These calculated values have been blurred a little, so none is exact

compound & symmetry & system & functional & remark & result \\
\hline
zinc-blende ZnTe & - & migration of the carbon interstitial, charge state -2 & approximate DFT-r2SCAN & - & 3D migration energy barrier E_m 0.64 eV \\
HfO2 & No. 29 & oxygen–hafnium divacancy (v_{O}–v_{Hf}) & approximate DFT-HSE06 & v_Hf–v_O(-4) may not be converged & charge-state transition level (3-/4-) under the CBM 0.31 eV \\
HfZrO4 & Pc & La on Hf's site next to Sc on Hf's site, an ordered alloy & approximate DFT-HSE06 & the host may rearrange around La_Hf–Sc_Hf(+2); the host may rearrange around La_Hf(+1); the host may rearrange around Sc_Hf(+1) & E_b (positive means attraction) for La_{Hf}^{•} + Sc_{Hf}^{•} ⇌ (La_{Hf}-Sc_{Hf})^{••} 0.58 eV \\
alpha-Al2O3 & - & nitrogen–calcium complex (N_{O}–Ca_{Al}) & approximate DFT-HSE06 & - & charge-state transition level (0/-) referenced to the VBM 2.9 eV \\
monoclinic Ga2O3 & - & vacancy–lithium complex (v_{O}–Li_{Ga}) & approximate DFT-HSE06 & - & E_b (positive means attraction) for Li_{Ga}′′ + v_{O}^{••} ⇌ (Li_{Ga}-v_{O})^{×} 2.53 eV \\
diamond-cubic Ge & No. 227 & tin–nitrogen complex (Sn_{Ge}–N_{Ge}) & approximate DFT-HSE06 & - & E_b (positive means attraction) for E_F at the CBM 0.27 eV \\
wurtzite GaN & P63mc & As on N's site next to Li on Ga's site & approximate DFT-HSE06 & As_N–Li_Ga can rearrange into a lower defect & E_b (positive means attraction) for As_{N}^{•} + Li_{Ga}^{×} ⇌ (As_{N}-Li_{Ga})^{•} 3.19 eV \\
2H-WSe2 & No. 194 & vacancy–oxygen complex (v_{Se}–O_{Se}) & approximate DFT-HSE06 & - & E_b (positive means attraction) for O_{Se}^{×} + v_{Se}′ ⇌ (O_{Se}-v_{Se})′ 0.2 eV \\